Machine-learning estimates, not calculations

antifluorite Na2Te(110)/tetragonal Cu2ZnGeS4(110) interface by ML-r²SCAN+rVV10 => work of interfacial separation 0.66 J/m²
tetragonal CuAu(110)/rhombohedral Ba2NF(10-14) interface by ML-r²SCAN+rVV10 (remark: this method failed a lab check: work of separation) => work of interfacial separation 1.36 J/m²
P4mm PbTiO3(100) on R-3m Sr2NBr(0001) by ML-r²SCAN+rVV10 => work of interfacial separation 0.29 J/m²
Fm-3m HfC(100) on P4/nmm CaHBr(001) by ML-r²SCAN+rVV10 (remark: this method failed a lab check: work of separation) => work of interfacial separation 0.27 J/m²
hexagonal Ti(0001)/tetragonal BiOF(001) interface by ML-r²SCAN+rVV10 (remark: this method failed a lab check: work of separation) => work of interfacial separation 2.55 J/m²
hexagonal Cd(0001)/cubic antiperovskite Sr3BiN(110) interface by ML-r²SCAN+rVV10 (remark: this method failed a lab check: work of separation) => work of interfacial separation 1.06 J/m²
fcc Cu(100)/cubic perovskite RbCaF3(110) interface by ML-r²SCAN+rVV10 (remark: this method failed a lab check: work of separation) => work of interfacial separation 0.62 J/m²
R-3m RbNdS2(10-14) on R-3m RbSmSe2(10-14) by ML-r²SCAN+rVV10 => work of interfacial separation 0.89 J/m²
cubic Cu3Au(110)/rhombohedral RbSmO2(0001) interface by ML-r²SCAN+rVV10 (remark: this method failed a lab check: work of separation) => work of interfacial separation 0.47 J/m²
cubic antiperovskite Ca3PN(100)/cubic CaTe(100) interface by ML-r²SCAN+rVV10 => work of interfacial separation 1.02 J/m²
Pm-3m ThTe(110) on P-3m1 Nd2O2Se(01-11) by ML-r²SCAN+rVV10 (remark: this method failed a lab check: work of separation) => work of interfacial separation 1.2 J/m²
interface between CuZn(110) and Si2N2O(110) (sinoite structure) by ML-r²SCAN+rVV10 (remark: this method failed its lab check) => work of separation (WoS) 1.66 J/m²
cubic CaS(100)/cubic MgSe2(100) interface by ML-r²SCAN+rVV10 => work of interfacial separation 0.38 J/m²
Pm-3m CoGa(110) on Pm-3n Mo3Si(110) by ML-r²SCAN+rVV10 => work of interfacial separation 4.38 J/m²
tetragonal WB(001)/face-centered cubic Pd(100) interface by ML-r²SCAN+rVV10 => work of interfacial separation 4.29 J/m²
face-centered cubic Al(100)/tetragonal BiOF(001) interface by ML-r²SCAN+rVV10 (remark: this method failed a lab check: work of separation) => work of interfacial separation 0.63 J/m²